Task: estimate the ML-DFT-r2SCAN result for La3Ni4Zn4 in P2/m.
Answer: Fermi-level density of states g(EF) in the presence of SOC 0.61 per eV per atom

Task: estimate the ML-DFT-r2SCAN result for HfInGa2 in I-4m2.
Answer: total magnetic moment per atom 0.00 Bohr magnetons per atom